# Estimates from a network trained on simulations for possibly hypothetical materials

Al₄ZrO₈ (space group #12), Zr vacancy (V_Zr) | ML-r2SCAN with HSE06 band edges (remark: further charges may be stable) | ε(0/1+) − Ev: 1.00 eV